Approximate values: calculated results with some random noise added.

Checked the approximate r2SCAN+rVV10 with HSE06 band edges barrier height ΦBp for a hexagonal ZrNi3(10-10) contact to GaSe(0001) [P6_3/mmc] (remark: this method failed a lab check: a barrier's change between two metals on one substrate) and got 0.92 eV.
Property: barrier height ΦBp; system: an Ir2P/β-Ga2O3(100) stack (remark: this method failed its lab check); approximate r2SCAN with HSE06 band edges value: 3.08 eV.
Approximate r2SCAN with HSE06 band edges puts the barrier height ΦBp for TaSi2 on Si(001), with segregated Te (remark: this method failed its lab check) at 0.9 eV.
Approximate r2SCAN+rVV10 with HSE06 band edges puts the barrier height ΦBp for a cubic HfN(100) contact to chalcopyrite-type CuPN2(101) (remark: this method failed a lab check: a barrier's change between two metals on one substrate) at about 0.81 eV.
The approximate r2SCAN+rVV10 with HSE06 band edges data give the barrier height ΦBp for a hexagonal Zr(10-10) contact to orthorhombic Si2N2O(110) (remark: this method failed a lab check: a barrier's change between two metals on one substrate) as 3.07 eV.
For a TiSi2(010) [Cmcm] contact to monoclinic NdS2(100) (remark: this method failed a lab check: a barrier's change between two metals on one substrate; 4f levels left out), approximate r2SCAN+rVV10 with HSE06 band edges gives the barrier height ΦBp as 2.02 eV.
The predicted barrier height ΦBp for Pbam Y4C5(010) on P42/nmc HgI2(001) (remark: this method failed a lab check: a barrier's change between two metals on one substrate), using approximate r2SCAN+rVV10 with HSE06 band edges, is 1.60 eV.
For a ZrN/c-BN(001) stack (remark: this method failed its lab check), the approximate r2SCAN with HSE06 band edges barrier height ΦBp is 2.85 eV.
